Estimates, from a fitted model

# ML-estimated bandgap [electronvolts]; ML-estimated volume per atom [Å³]
YBrO: 5.78, 20.2
LaSe0.23S1.77: 2.24, 23.7
BaLa2MgO5: 4.97, 15.28
As2Ba1.94Cu2OSr0.06: 0.81, 21.7
La0.8Y0.2N: 1.36, 17.61
RbAl3: 0.90, 26.2
HgBiSCl2: 2.27, 25.8
Si0.0234As0.0026Ge0.966Mg0.008: 0.77, 22.9
Ga0.9Hg0.11Sb0.89Se0.1: 0.60, 28.2
Gd2SrAl1.98Fe0.02O7: 5.51, 11.40
Cs3Sc4Ag9Te12: 1.22, 30.8
Cs2ZnTe2: 3.12, 42.3
Er2Ir1.6Os0.4O7: 0.49, 11.96
Sr3.33Tb0.67Bi3: 0.27, 35.8
Cs0.4Ag0.6GaTe2: 1.08, 32.8
CaCdSiS4: 3.55, 22.6
P21/c CaH8C2O2B6: 5.03, 9.86
SiPRu: 1.05, 14.24
SSiTe: 2.27, 29.0
RbEr2AsS6.99Ru0.01 (#15): 2.34, 24.7
Rb2K2VBS6: 1.97, 27.3
Lu5Cu6S7O4: 2.30, 15.79
ZnCrH2O5: 2.48, 10.83
MnSe0.8S0.2: 2.82, 23.1
Ag1.8Cs0.2MoO4: 3.30, 15.12
R-3m KMn4P3: 0.89, 18.73
Cs2AgBi0.47Sb0.53Cl6: 2.67, 31.4
Ge0.35O2Ti0.65: 3.19, 10.36
Ca5P4H10O20: 7.51, 10.50
Cd0.4Zn0.5S0.5Se0.6: 2.27, 23.6
Dy2Se2Te: 1.64, 29.6
AgGa0.68In0.32Te2: 1.17, 30.7